Within ML-r²SCAN, TaBiLi₂O₆ [Pc, no. 7] is found to have a B0 of 110 GPa.
the CsCl-type TmTl(110)/cubic LaPb₃(100) interface was studied in ML-r²SCAN+rVV10 (remark: this method failed a lab check), where its work of separation W_sep equals 1.66 J m-2.
ordered MgHf₀.₅Zr₀.₅S₃O₁₂ [R3, no. 146] was studied in ML-r²SCANh, where its formation enthalpy equals -2.13 eV per atom.
Mo₃V₁₃ [Amm2, no. 38] was studied in ML-r²SCAN, where its estimated band gap equals 0.00 eV.
Within ML-r²SCAN+rVV10 with HSE06 band edges, Te on Sn's site in SnSb6Te10 [R-3m] (in the growth that favours it most) (remark: further charges may be stable) is found to have a formation energy for EF in the middle of the band gap of 0.75 eV.
the Ti₂Mg (011̄5) surface [R3̄m, no. 166] was studied in ML-r²SCAN+rVV10, where its vacuum work function equals 3.88 eV.
the IrCr₂C (112̄0) surface [R3m, no. 160] was studied in ML-r²SCAN, where its γ_surf equals 2.62 J m-2.
A dilute Cu solute in Ag [Fm-3m] was studied in ML-r²SCAN, where its solution enthalpy referenced to the pure solute element equals 0.42 eV.
Within ML-r²SCAN, the (11-20) surface of Sr9Ta5 [P63/m] is found to have a NH₃ adsorption energy (r2SCAN) of -0.78 eV.
Within ML-r²SCAN+rVV10, VSn₅BPt₃O₉ [Cmme, no. 67] is found to have an estimated band gap of 0.00 eV.
Within ML-r²SCAN+rVV10, As₂₆Te₃₄Se₄₀ glass (remark: a learned potential made the glass) is found to have a ρ of 4.95 g cm⁻³.
Within ML-r²SCAN, Cu₂C₃N₃H₃I₂ [Cmc2₁, no. 36] is found to have a B0 of 18.2 GPa.